Rough figures, taken from calculations and perturbed at random

[approximate DFT-HSE06] 4H-SiC (P63mc), B on Si's site next to C on Si's site: E_bind for B_Si⁻¹ + C_Si⁰ ⇌ (B_Si–C_Si)⁻¹ (energy released on pairing) = -0.44 eV